Estimated by a model fitted to DFT

Crystal & Functional & Remark & Work of separation [J/m²] \\
\hline
P-62m TaN(11-20) on P4/mmm TiAlN2(001) [rock salt (100)] & ML-estimated r²SCAN+rVV10 & - & 3.9 \\
TiB$_{2}$(0001) on Re(0001) & ML-estimated r²SCAN+rVV10 & - & 5.7 \\
YB$_{12}$(110) on HfW$_{2}$(110) & ML-estimated r²SCAN+rVV10 & - & 6.3 \\
ZrMo$_{2}$(110) on Nb$_{5}$N$_{6}$(10-10) & ML-estimated r²SCAN+rVV10 & - & 4.2 \\
V$_{3}$B$_{2}$(201) on Pt$_{2}$Si(101) & ML-estimated r²SCAN+rVV10 & - & 3.6 \\
NbSi$_{2}$(10-11) on LaH$_{2}$(111) & ML-estimated r²SCAN+rVV10 & - & 2.2 \\
Sr(111)/TaSi$_{2}$(0001) & ML-estimated r²SCAN+rVV10 & this method has passed no lab check, and failed one on pairs that react & 1.9 \\
CuSe$_{2}$(001) on YPO$_{4}$(110) & ML-estimated r²SCAN+rVV10 & this method failed a lab check: work of separation & 0.4 \\
Co$_{2}$AlSi$_{2}$(01-11) on Cs$_{2}$Se$_{3}$(010) & ML-estimated r²SCAN+rVV10 & this method failed a lab check: work of separation & 0.6 \\
CoGa(110) on Cs$_{2}$HgO$_{2}$(110) & ML-estimated r²SCAN+rVV10 & this method failed a lab check: work of separation & 0.6 \\
Rh$_{2}$P(111) on Hf$_{2}$Ge(112) & ML-estimated r²SCAN+rVV10 & - & 3.9 \\
monoclinic Al$_{2}$O$_{3}$(100) on ZnGa$_{2}$O$_{4}$(100) & ML-estimated r²SCAN+rVV10 & - & 1.4 \\
I4/mmm Y2BiO2(001) on I41/amd WB(001) & ML-estimated r²SCAN+rVV10 & - & 2.8 \\
monoclinic MoO$_{2}$(100) on LaRh(001) & ML-estimated r²SCAN+rVV10 & - & 1.8 \\
BaMgF$_{4}$(010) on SnSe(010) [Cmcm] & ML-estimated r²SCAN+rVV10 & - & 0.3 \\
NbP(001) on BaGeF$_{6}$(01-12) & ML-estimated r²SCAN+rVV10 & this method failed a lab check: work of separation & 1.1 \\
HfB$_{2}$(0001) on Pt(110) & ML-estimated r²SCAN+rVV10 & - & 6.5 \\
δ-NbN(100) on RbDyS$_{2}$(11-20) & ML-estimated r²SCAN+rVV10 & this method failed a lab check: work of separation & 1 \\
I41/amd YSi2(001) on Ibam V6Si5(010) & ML-estimated r²SCAN+rVV10 & - & 3.2 \\
YGe$_{3}$(010) on Be(0001) & ML-estimated r²SCAN+rVV10 & - & 2.5 \\
CrSb(10-10) on cubic GeTe(100) & ML-estimated r²SCAN+rVV10 & this method failed a lab check: work of separation & 0.8 \\
HfB$_{2}$(10-11) on PaAs$_{2}$(001) & ML-estimated r²SCAN+rVV10 & - & 2.2 \\
TbMg(100) on Li$_{3}$Sb(100) & ML-estimated r²SCAN+rVV10 & this method failed a lab check: work of separation & 1.3 \\
FeRh(110) on trigonal SiO$_{2}$(10-11) & ML-estimated r²SCAN+rVV10 & this method failed a lab check: work of separation & 2.1 \\